Machine-learning estimates for real and hypothetical materials (not simulated directly)

an ML model of the study of adsorption in HSE06+D4 (starting from r2SCAN's structures) gives triclinic RaSrPrNbO6(100) [P-1, No. 2] a CO adsorption energy (HSE06+D4) of -0.89 eV. an ML model of the study of adsorption in HSE06 (starting from r2SCAN's structures) predicts that tetragonal La10Sb19(001) [P42/n, No. 86] has a hydrogen adsorption energy calculated with the HSE06 hybrid functional of 0.01 eV. ML-RPBE predicts that monoclinic Pd5Hg(010) [Cm, No. 8] has an adsorption energy of CH3 calculated with the RPBE functional of 0.93 eV. ML-r²SCAN predicts that tetragonal MgPt5P(211) [P4/mmm, No. 123] has an Ead of O using r²SCAN of 0.26 eV. ML-RPBE gives the (20-1) surface of MnTi4S8 [C2/m] an E_ads(O) from RPBE of 0.35 eV. ML-RPBE predicts that the (001) surface of Ni4AlB4 [Immm] has an E_ads(O) from RPBE of -0.68 eV. an ML model of the study of adsorption in HSE06+D4 (starting from r2SCAN+rVV10's structures) gives orthorhombic ScPd3Sn(100) [Pnma, No. 62] a CO adsorption energy (HSE06+D4) of -1.41 eV. an ML model of the study of adsorption in HSE06+D4 (starting from r2SCAN's structures) gives the (110) surface of Zr3ScGa2N2 [I-42m] an OH adsorption energy (HSE06+D4) of -2.08 eV. an ML model of the study of adsorption in HSE06+D4 (starting from r2SCAN's structures) predicts that tetragonal Mn2Co4BeSi(211) [P4/mmm, No. 123] has a CO adsorption energy (HSE06+D4) of -2.50 eV. ML-RPBE predicts that tetragonal Y2Fe3CoSi4(101) [P-4m2, No. 115] has an E_ads(N) from RPBE of -0.88 eV. ML-RPBE gives cubic Ta3Po(211) [Pm-3n, No. 223] an E_ads(H) from RPBE of -0.76 eV. ML-RPBE predicts that rhombohedral Hf2In2N(0001) [R-3m, No. 166] has an adsorption energy of CO calculated with the RPBE functional of -0.04 eV. ML-RPBE gives the (110) surface of RhPd2 [P4/mmm] an E_ads(O) from RPBE of 0.80 eV. an ML model of the study of adsorption in HSE06+D4 (starting from r2SCAN's structures) predicts that orthorhombic Cs4Y6Te13(010) [Fddd, No. 70] has an energy change on sulfur adsorption using the HSE06 hybrid functional with Grimme's D4 dispersion of -0.28 eV. ML-RPBE predicts that tetragonal Ti4AuGa2Mg9(114) [I4/mmm, No. 139] has an E_ads(H) from RPBE of -0.77 eV. ML-RPBE predicts that rhombohedral Al3Te4(10-11) [R-3, No. 148] has an E_ads(O) from RPBE of -0.71 eV. ML-RPBE predicts that orthorhombic CaLaCo2(001) [Amm2, No. 38] has an E_ads(H) from RPBE of -0.56 eV. ML-r²SCAN gives orthorhombic ordered W3Ga0.5Al0.5(130) [Cmmm, No. 65] an Ead of H using r²SCAN of -0.98 eV. an ML model of the study of adsorption in HSE06 (starting from r2SCAN's structures) predicts that monoclinic GeSeS3(230) [Pc, No. 7] has a sulfur adsorption energy calculated with the HSE06 hybrid functional of 0.71 eV. ML-r²SCAN predicts that monoclinic Sc2Ni2O5(11-1) [C2/c, No. 15] has an Ead of H using r²SCAN of -0.07 eV. ML-RPBE gives orthorhombic PuCo2In(001) [Pmma, No. 51] an E_ads(N) from RPBE of -0.13 eV. ML-RPBE gives rhombohedral Y3InIr2Pd2(0001) [R3m, No. 160] an E_ads(N) from RPBE of -0.41 eV. an ML model of the study of adsorption in HSE06 (starting from r2SCAN's structures) predicts that monoclinic MnMoO4(010) [P2/c, No. 13] has an OH adsorption energy (HSE06) of 1.21 eV. ML-RPBE predicts that the (321) surface of CaGa2Ge2 [I4/mmm] has an adsorption energy of OH calculated with the RPBE functional of -0.84 eV. ML-r²SCAN gives rhombohedral PtIn(01-12) [R-3m, No. 166] an Ead of C using r²SCAN of 3.79 eV. ML-RPBE gives the (221) surface of MgMn3C [Pm-3m] an E_ads(N) from RPBE of -1.28 eV. an ML model of the study of adsorption in HSE06 (starting from r2SCAN+rVV10's structures) predicts that orthorhombic Y4Cd7Sb14IrRu8(120) [Pmc21, No. 26] has a hydrogen adsorption energy calculated with the HSE06 hybrid functional of -0.73 eV. an ML model of the study of adsorption in HSE06+D4 (starting from r2SCAN's structures) gives rhombohedral Ir3Cu5(01-12) [R-3m, No. 166] an energy change on sulfur adsorption using the HSE06 hybrid functional with Grimme's D4 dispersion of -2.29 eV. an ML model of the study of adsorption in HSE06+D4 (starting from r2SCAN's structures) predicts that rhombohedral Ba3Sm4O9(0001) [R-3c, No. 167] has an energy change on fluorine adsorption using the HSE06 hybrid functional with Grimme's D4 dispersion of -0.57 eV. ML-RPBE gives orthorhombic Zr3Hf2Ga(010) [Cmcm, No. 63] an E_ads(S) from RPBE of -3.27 eV. an ML model of the study of adsorption in HSE06 (starting from r2SCAN's structures) predicts that tetragonal CsSr4YAs4(110) [I-42m, No. 121] has an oxygen adsorption energy calculated with the HSE06 hybrid functional of -0.22 eV. ML-RPBE gives monoclinic Ac4Tl3BiTe9(120) [C2/m, No. 12] an E_ads(H) from RPBE of 0.72 eV.